Surrogate-model predictions

Calculations on Al on Hf's site next to Te on O's site in baddeleyite-type HfO2 with ML-predicted HSE06 yield a binding energy for Al_Hf(-1) + Te_O(+6) → Al_Hf–Te_O(+5) of 4.01 eV.

With ML-estimated HSE06, we obtain for a single Ga atom replacing O and Sr occupying one Si site on neighbouring sites in α-quartz SiO2 [P3221] a complex binding energy for total charge +1 of 6.62 eV.

Calculations on N replacing an O atom next to an extra, interstitial Na atom in bixbyite In2O3 [Ia-3] with ML-predicted HSE06 (remark: shallow levels aren't counted) yield a thermodynamic +4/+3 level above the valence band of 0.82 eV.

Calculations on the Be-on-In substitution paired with an interstitial H atom at nearest-neighbour distance in InGaZnO4 [P2/m] (an ordered alloy) with surrogate HSE06 yield a pair binding energy (Be_In(+1) + H_i(+1) → Be_In–H_i(+2)) of 0.31 eV.

With ML-predicted HSE06, we obtain for H at an interstitial site as a nearest neighbour of an extra Co atom between lattice sites in wurtzite GaN a fixed-charge binding energy (q = +3) of -0.75 eV.

Calculations on a nearest-neighbor pair of a Na atom at an interstitial site and an Y atom occupying a Ga site in zinc-blende GaAs with ML-estimated HSE06 yield a neutral complex dissociation energy of 0.11 eV.

Calculations on the B_Zr-P_Zr complex in monoclinic ZrO2 with ML-estimated HSE06 yield a binding energy (positive if they attract) (B_Zr(-1) + P_Zr(-3) → B_Zr–P_Zr(-4)) of 0.44 eV.

With ML-predicted HSE06, we obtain for the nearest-neighbour configuration of the F interstitial and Cu occupying one Zn site in wurtzite ZnO a binding energy (positive if they attract) (Cu_Zn(0) + F_i(+1) → Cu_Zn–F_i(+1)) of 0.39 eV.

With estimated HSE06, we obtain for substitutional Mg on the Zn site and the F_S substitutional defect on neighbouring sites in zinc-blende ZnS (remark: shallow levels aren't counted) a location of ε(+1/-1) above the valence band edge of 2.68 eV.

With estimated HSE06, we obtain for Sr substituting for B beside As replacing a B atom in cubic BAs (remark: shallow levels aren't counted) a transition level above valence band (+1/0) of 1.3 eV.

With ML-HSE06, we obtain for a single Mg atom replacing Si as a nearest neighbour of the F-on-C substitution in 4H-SiC a binding energy (positive if they attract) (Fermi level at the conduction band's bottom) of 2.44 eV.

Calculations on Ca_Al–V_Al pair carrying total charge -4 in AlAs (zinc-blende) with estimated HSE06 yield an energy barrier for diffusion (excluding formation) of 2.16 eV.

With surrogate HSE06, we obtain for sodium substituting for cadmium next to a Sn_Cd substitution in zinc-blende CdTe (remark: shallow levels aren't counted) a transition level for +1/-1 relative to the VBM of 1.18 eV.

With surrogate HSE06, we obtain for Be on Ge's site next to interstitial H in tetragonal GeO2 a binding energy with pair and constituents neutral of 4.11 eV.

With ML-HSE06, we obtain for Be substituting for W next to substitutional Al on the W site in 2H-WS2 [P63/mmc] a binding energy at E_F = the conduction band's bottom of -2.28 eV.

Calculations on B in place of one N atom next to Ba at a B site in hexagonal BN with ML-predicted HSE06 yield a binding energy (attraction positive) for B_N(-2) + Ba_B(-1) → B_N–Ba_B(-3) of -0.66 eV.

With estimated HSE06, we obtain for a complex of substitutional lanthanum on the aluminum sublattice and magnesium at an aluminum site in theta-Al2O3 [C2/m] a neutral complex dissociation energy of 0.78 eV.

Calculations on O_W + V_W complex in bcc W with estimated r2SCAN yield an energy barrier for diffusion (excluding formation) of 1.78 eV.

Calculations on Na on Hf's site next to Sc on Hf's site in HfZrO4 [Pc] (an ordered alloy) with estimated HSE06 yield an energy lowering upon pairing, Na_Hf(0) + Sc_Hf(-1) → Na_Hf–Sc_Hf(-1) of 0.53 eV.

With estimated HSE06, we obtain for a complex of a Cd atom occupying a W site and Zr on the W site in 2H-WSe2 a complex binding energy with E_F at the valence band's top of 0.6 eV.

Calculations on the Sn interstitial carrying total charge +2 in GaSb [F-43m] (zinc-blende) with surrogate r2SCAN yield a migration barrier of 1.17 eV.

With surrogate HSE06, we obtain for S on P's site next to W on In's site in zinc-blende InP [F-43m] a binding energy (positive if they attract) (Fermi level at mid-gap) of -0.03 eV.

Calculations on the Ca_Sn-La_Sn pair in rutile SnO2 with ML-predicted HSE06 (remark: shallow levels aren't counted) yield an energy of the -2/-3 transition above the valence band top of 2.09 eV.

With ML-estimated HSE06, we obtain for a single Y atom replacing Si next to the W-on-Si substitution in ZrSiO4 [I41/amd] an energy gain upon W_Si(+2) + Y_Si(0) → W_Si–Y_Si(+2) of 0.26 eV.

With ML-predicted HSE06, we obtain for substitutional Sr on the Si site adjacent to W occupying one Si site in hafnon, HfSiO4 a binding energy (positive if they attract) (between neutral defects) of 5.07 eV.

Calculations on a vacancy of Ga next to interstitial Li in β-Ga2O3 [C2/m] with ML-predicted HSE06 yield a E_B (neutral) of 4.49 eV.

With ML-predicted HSE06, we obtain for calcium migration by the vacancy mechanism in TiO2 [P42/mnm] (rutile, on Ti's site, paired with a vacancy of Ti, charge -6) a migration barrier of 1.85 eV.

Calculations on N substituting for Ge with Li at an interstitial site as its nearest neighbour in germanium with surrogate HSE06 yield a binding energy (positive if they attract) (between neutral defects) of 1.35 eV.

Calculations on a nearest-neighbor pair of a Be atom at an interstitial site and As in place of one N atom in wurtzite AlN with ML-predicted HSE06 (remark: shallow levels aren't counted) yield a transition level for +2/0 relative to the VBM of 3.79 eV.

With ML-predicted HSE06, we obtain for Pt substituting for Si directly beside interstitial Mn in silicon a binding energy (Fermi level at the valence band's top) of 0.46 eV.

With ML-r2SCAN, we obtain for Fe interstitial carrying total charge 0 in diamond a migration energy of 1.66 eV.

Calculations on As at a Si site paired with Se replacing a N atom in Si2N2O [Cmc21] with ML-HSE06 (remark: shallow levels aren't counted) yield a 0/-2 level below the conduction band minimum of 1.36 eV.